Approximate values from a learned model for materials that may not exist (not calculations)

With ML-r²SCAN, we obtain for BaHf(AsO4)2 (C2/m) a predicted least direct gap of 4.86 eV.
Calculations on C8H9ClAl4Se (P-1) with ML-r2SCAN+rVV10 shifted to the HSE06 gap yield a birefringence at 589 nm of 0.173.